Rough figures, taken from calculations and perturbed at random

HfO2 (space group Pca21), Y on Hf's site next to Y on Hf's site by approximate HSE06 -> binding energy (positive if they attract) (Fermi level at the conduction band's bottom) 0.2 eV